Output of a DFT surrogate for real and hypothetical materials (not calculations)

Ba4SnS5 (I4/mmm)
functional: ML-HSE
ΔEf: -1.90 eV per atom

monolayer TiS3 on HfN(100)
functional: ML-r2SCAN+rVV10
ideal work of separation (unrelaxed): 3.55 J m⁻²

cobalt digermanide (201) (Cmce) on top of SrN2O6(111) (Pa-3)
functional: ML-r2SCAN+rVV10 with HSE06 band edges
remark: this method failed a lab check
φBn: 0.96 eV

Pd4CuAs2 (No. 123)
functional: ML-r²SCAN
bare plasma frequency ωpl: 5.28 eV